| formula | functional | d<sub>min</sub> (film–substrate) [Å] |
|---|---|---|
| fcc cobalt(110) on magnesium bromide (0001) | ML-r²SCAN+rVV10 | 2.74 |
| cesium(110) on silver cobalt oxide (0001) | ML-r²SCAN+rVV10 | 2.82 |